Estimates, from a fitted model

Columns: ML-estimated fundamental band gap [eV]; ML-estimated linear thermal expansion coefficient [10⁻⁶/K]; ML-estimated atomic volume [Å³]; ML-estimated Debye temperature θ_D [K]
YPSe2S2: 2.45 11.5 24.5 240
S$_{0.8}$Mn$_{0.2}$: 2.12 17.8 21.0 300
InSb$_{0.05}$As$_{0.95}$: 0.36 4.9 28.2 240
Ag$_{2}$ZnNd$_{2}$O$_{4}$: 2.62 12.4 14.80 310
Fe$_{2}$Ca$_{5}$B$_{2}$Se$_{2}$O$_{16}$: 2.64 10.2 12.13 470
NaCaB$_{5}$O$_{9}$: 5.41 14.5 10.92 510
CsZr$_{1.9}$Mo$_{0.1}$O$_{6}$: 3.58 10.5 16.34 350
SnCu2NiS4: 1.22 9.8 19.19 290
CdS$_{0.24}$Te$_{0.76}$: 1.47 5.2 31.1 170
NbZrN$_{3}$: 1.55 7.1 11.37 560
Cd$_{0.92}$Ba$_{0.08}$Se: 1.85 5.4 28.3 180
Ga$_{4}$ZnS$_{2}$Ge$_{4}$: 1.17 10.1 21.4 320
Cd$_{2}$BaO$_{2}$Br$_{2}$ (P2$_{1}$/c, #14): 3.17 17.7 22.3 200
Pr$_{0.05}$Nd$_{0.95}$Cl$_{3}$O$_{12}$: 7.51 30.5 13.71 290
K$_{3}$Sb$_{0.8}$As$_{0.2}$ (P6$_{3}$/mmc, #194): 1.01 36.5 41.2 180
Nd$_{3}$GeSe$_{6}$Cl: 1.97 13.0 25.3 230